Approximate values from a learned model for real and hypothetical materials.

[ML-r2SCAN+rVV10] Pnma SrCO3(001) on P63/mmc RhTe(10-10) (remark: this method failed a lab check): work of separation (WoS) = 0.32 J/m²
[ML-r2SCAN+rVV10] fcc Ac(111)/rhombohedral MgCN2(01-12) stack (remark: this method failed a lab check): work of separation (WoS) = 0.73 J/m²
[ML-r2SCAN+rVV10] hexagonal C(0001)/tetragonal AlInP2(100) [zincblende (110)] stack (remark: this method failed a lab check): work of separation (WoS) = 0.22 J/m²
[ML-r2SCAN+rVV10] orthorhombic MgGeN2(010)/cubic MgS(100) stack (remark: this method failed a lab check): work of separation (WoS) = 1.57 J/m²
[ML-r2SCAN+rVV10] tetragonal Y2Ge2O7(100)/orthorhombic Cu2SnTe3(101) stack (remark: this method failed a lab check): work of separation (WoS) = 0.79 J/m²
[ML-r2SCAN+rVV10] F-43m AlAs(110) on Cmcm HfTe5(010) (remark: this method failed a lab check): work of separation (WoS) = 0.23 J/m²
[ML-r2SCAN+rVV10] fcc Cu(100)/rhombohedral LaCuO2(01-12) stack (remark: this method failed a lab check): work of separation (WoS) = 1.18 J/m²
[ML-r2SCAN+rVV10] hexagonal SrAg5(11-21)/orthorhombic Nb5B6(010) stack (remark: this method failed a lab check): work of separation (WoS) = 2.68 J/m²
[ML-r2SCAN+rVV10] cubic BaS(100)/fluorite CaF2(111) stack (remark: this method failed a lab check): work of separation (WoS) = 0.41 J/m²
[ML-r2SCAN+rVV10] P63/mmc Sm(0001) on F-43m AlSb(110) (remark: this method failed a lab check): work of separation (WoS) = 1.96 J/m²
[ML-r2SCAN+rVV10] P63/mmc Hf(10-10) on Pnma ScAlO3(100), fit 2 (remark: this method failed a lab check): work of separation (WoS) = 2.32 J/m²
[ML-r2SCAN+rVV10] orthorhombic PtGe(001)/hexagonal Hf5Ge3(10-10) stack (remark: this method failed a lab check): work of separation (WoS) = 3.63 J/m²
[ML-r2SCAN+rVV10] hexagonal Na3Sb(0001)/hexagonal YCu5(0001) stack (remark: this method failed a lab check): work of separation (WoS) = 1.19 J/m²
[ML-r2SCAN+rVV10] Fm-3m LaN(100) on Pa-3 PdAs2(110) (remark: this method failed a lab check): work of separation (WoS) = 1.28 J/m²
[ML-r2SCAN+rVV10] marcasite-type NiSb2(101)/trigonal NiTe2(0001) stack (remark: this method failed a lab check): work of separation (WoS) = 0.76 J/m²
[ML-r2SCAN+rVV10] hexagonal MnBi(10-10)/orthorhombic LaYO3(001) stack (remark: this method failed a lab check): work of separation (WoS) = 1.00 J/m²